Surrogate-model predictions for possibly hypothetical materials (not simulated directly):

We ran ML-r²SCAN+rVV10 on C24H24BN (I-42m) and found that its effective mass of holes is 9.7 m_e.
When a RuO2(100)/CaS(100) stack is calculated with ML-r²SCAN+rVV10 with HSE06 band edges (remark: this method failed a lab check), the n-type SBH is 2.48 eV.
When Sc3MnSn2C2 (P3m1) is calculated with ML-DFT-r2SCAN, the predicted energy band gap is 0.00 eV.
When the (116) surface of CaMnSiC3 (I4/mmm) is calculated with ML-DFT-r2SCAN, the work function φ is 3.49 eV.
We ran ML-r²SCAN+rVV10 on Mg4SnTe5 (R-3m) and found that its B_0 is 50.4 GPa.
When Co_Sc in YSc2N3 (P-3m1) is calculated with ML-r²SCAN with HSE06 band edges (remark: further charges may be stable), the ε(+1/0) − E_v is 0.25 eV.
We ran ML-r²SCAN+rVV10 with HSE06 band edges on La(111) on Sb2O3(100) (valentinite structure) and found that its n-type SBH is 0.64 eV.
When Ba4Ga4SnSe12 (P-421c) is calculated with ML-DFT-HSE06, the high-frequency dielectric constant is 5.70.
When Dy0.6Al0.4O1.5/4H-SiC is calculated with ML-r²SCAN with hybrid band edges (remark: a learned potential made the glass; this method failed a lab check; 4f levels left out), the electron tunneling barrier is 0.51 eV.
We ran ML-RPBE on the (31-1) surface of VAu4As3Te (C2/m) and found that its OH adsorption energy (RPBE) is 0.01 eV.
We ran ML-DFT-r2SCAN on SrCa6Pd3O12 (P1) and found that its effective mass of holes is 8.4 m_e.
We ran ML-r²SCAN+rVV10 on Ni(111) deposited on C-terminated MoC(0001) (tungsten carbide structure) (remark: this method failed a lab check) and found that its interface separation energy is 5.95 J/m2.
When ordered In0.8Al0.2P (C2) is calculated with ML-DFT-r2SCAN, the B_0 is 73 GPa.
We ran ML-r²SCAN+rVV10 on amorphous Ge14Sb7Ga7Te72 (remark: a learned potential made the glass) and found that its per-atom formation energy is 0.00 eV/atom.
We ran ML-DFT-HSE06 on betaII-Li2MnSiO4 and found that its high-frequency dielectric constant is 2.81.
When monolayer ZrSe3 on Mg(0001) is calculated with ML-r²SCAN+rVV10 with HSE06 band edges (remark: this method failed a lab check), the n-type SBH is 0.15 eV.